Estimated by a model fitted to DFT

1. Fm-3m Co<sub>2</sub>MnGa(111) covered by Im-3m lithium(110): ML-estimated r²SCAN+rVV10 work per unit area to separate the interface into two free surfaces 2.62 J/m^2
2. Pnma Ca<sub>3</sub>AsN(110) covered by Pmmn copper monotelluride (001): ML-estimated r²SCAN+rVV10 (remark: this method failed a lab check: work of separation) work per unit area to separate the interface into two free surfaces 0.66 J/m^2
3. I4/mcm CuAl2(101) on P63/mmc MnAs(10-10): ML-estimated r²SCAN+rVV10 work per unit area to separate the interface into two free surfaces 1.64 J/m^2
4. Cmcm Pd<sub>3</sub>Te<sub>2</sub>(021) covered by I4/mmm indium(101): ML-estimated r²SCAN+rVV10 work per unit area to separate the interface into two free surfaces 1.84 J/m^2
5. Fm-3m gold(111) covered by Pm-3n niobium-tin(110): ML-estimated r²SCAN+rVV10 work per unit area to separate the interface into two free surfaces 4.17 J/m^2
6. Fm-3m strontium oxide (100) covered by P-3m1 erbium oxyselenide (01-11): ML-estimated r²SCAN+rVV10 work per unit area to separate the interface into two free surfaces 0.78 J/m^2
7. Pm-3n V3Si(110) on Fm-3m LaSb(100): ML-estimated r²SCAN+rVV10 work per unit area to separate the interface into two free surfaces 2.28 J/m^2
8. nickel monoaluminide (110) on zirconium nitride (110) (rock salt type): ML-estimated r²SCAN+rVV10 (remark: this method has passed no lab check, and failed one on pairs that react) reversible work per unit area to separate the interface into two free surfaces 2.88 J/m^2
9. Fm-3m ytterbium(100) covered by P6/mmm hafnium diboride (11-20): ML-estimated r²SCAN+rVV10 work per unit area to separate the interface into two free surfaces 2.7 J/m^2
10. C2/m NbTe2(20-1) on F-43m InP(110): ML-estimated r²SCAN+rVV10 (remark: this method failed a lab check: work of separation) work per unit area to separate the interface into two free surfaces 0.33 J/m^2
11. Fm-3m Be2C(111) on Fm-3m Li2Te(111): ML-estimated r²SCAN+rVV10 work per unit area to separate the interface into two free surfaces 0.34 J/m^2
12. Pm-3m PrCd(110) covered by I4/mmm NbPd<sub>3</sub>(001): ML-estimated r²SCAN+rVV10 work per unit area to separate the interface into two free surfaces 3.11 J/m^2